Estimates from a network trained on simulations for real and hypothetical materials (not first-principles results).

trigonal SrGeTeO6(11-20) contacted by fcc Cu(100) by ML-r²SCAN+rVV10 with HSE06 band edges (remark: this method failed a lab check) => electron barrier 1.66 eV
non-crystalline Ta0.73Al0.27O1.487N0.496 by ML-r²SCAN+rVV10 (remark: a learned potential made the glass) => density 7.43 g/cm³
In0.6875Al0.3125As0.8125P0.1875/Cd0.875Mg0.125S0.625Se0.375 on AlP0.625Sb0.375(001) by ML-HSE06 + SOC (remark: this method failed a lab check) => electron barrier from the first layer into the second -0.38 eV
junction between AlGaSb (12.5% Al) and InGaAs (68.75% In) grown on InAs(110) by ML-HSE06 + SOC (remark: this method failed a lab check) => electron barrier from the first layer into the second -1.11 eV
Ra2CaCuGa2F14 in C2/c, at T = 300 K by ML-r2SCAN => isotopically pure lattice thermal conductivity 1.22 W/(m K)
Cmcm ZrSi2(021) on Immm RbO(011) by ML-r²SCAN+rVV10 with HSE06 band edges (remark: this method failed a lab check) => electron barrier 2.72 eV
Ti3V on amorphous ZrO2 by ML-r2SCAN (remark: a learned potential made the glass) => unrelaxed work of separation 4.65 J/m²
Ca8B5N10I in Imma, missing iodine atom (v_I) by ML-DD-RSH-CAM (remark: further charges may be stable) => transition level above valence band (+1/0) 3.59 eV
CaLa2As2Te(01-12) slab in P3m1 by ML-r2SCAN => surface energy 0.64 J/m2
amorphous Si65Al27La8 oxynitride with 41% N by ML-r2SCAN (remark: a learned potential made the glass) => static dielectric constant 8.9
tetragonal AlGaAs2(100) [zincblende (110)] on an orthorhombic La2TiO5(100) substrate by ML-r²SCAN+rVV10 with HSE06 band edges => valence offset (film less substrate) 3.33 eV
Mg6Sn2NF in Fm-3m by ML-r2SCAN => bulk modulus 67 GPa
Cd0.125Mg0.875Se/In0.375Al0.625As on InP(001) by ML-HSE06 + SOC (remark: this method failed a lab check) => hole barrier from the first layer into the second -1.43 eV
Sr2Cu3PtBi4 in P-4m2 by ML-r²SCAN+rVV10 => estimated band gap 0.00 eV
RaMo2TeO9 in P21 by ML-r2SCAN => mean electron mass 5.8 m_e
Ti2Bi2Te4S3 in P4/mcc by ML-r²SCAN+rVV10 => energy of formation -0.71 eV/atom
BiNb3(PO4)6 in R3 by ML-r2SCAN => shear modulus 34.2 GPa
H31C26N3O8 in P1 by ML-r²SCAN and r²SCAN+rVV10 => electronic permittivity 2.78
Ba2GeSbSe5 in Cmc21, (130) surface by ML-r²SCAN+rVV10 => surface energy 0.43 J/m2
Ca5TaN5 in Pbcm, migration of the calcium interstitial, ion charge: 2, path: the easiest by ML-r²SCAN on a learned potential's paths => migration barrier 0.44 eV
HfSi39C40(0 1 0) slab in Pm by an ML model of the study of adsorption in HSE06+D4 (starting from r²SCAN's structures) => adsorption energy of NH3 by HSE06+D4 -1.88 eV
AlAs(001) with a NbIr overlayer by ML-r2SCAN => interface energy 1.01 J/m²
BiAl0.75Lu0.25O3/KNbO3 on PrScO3(001) by an ML model of a dielectric-dependent hybrid + SOC (remark: this method failed a lab check) => electron barrier from the first layer into the second -0.56 eV
Ta(110)–LiAlO2(100) interface by ML-r²SCAN+rVV10 with HSE06 band edges => electron barrier 1.99 eV
Co4Fe13(0 0 1) slab in C2/m by ML-RPBE => adsorption energy of N by RPBE -0.74 eV
arsenic trifluoride in R-3c, fluorine self-interstitial (F_i) by ML-r²SCAN with HSE06 band edges (remark: further charges may be stable) => transition level above valence band (+1/0) 1.10 eV
RaCa2Zr2S2O5 in I4/mmm by ML-r2SCAN => electronic permittivity by r2SCAN 4.71
W(110)–ZrO2-terminated BaZrO3(001) interface by ML-r²SCAN+rVV10 (remark: this method failed a lab check) => work of separation 1.68 J/m²
R-3 CaSnO3(10-14) on R-3m SrNiF6(10-10) by ML-r²SCAN+rVV10 with HSE06 band edges => valence offset (film less substrate) 2.33 eV
BaGd2Te6 in Immm by ML-HSE06 => estimated band gap 0.00 eV
Na4Nb3Sb9O32 in Ibam, at T = 300 K by ML-r2SCAN => isotopically pure lattice thermal conductivity 2.47 W/(m K)
Fe5Ir2(2 0 -3) slab in C2/m by ML-r2SCAN => work function 4.47 eV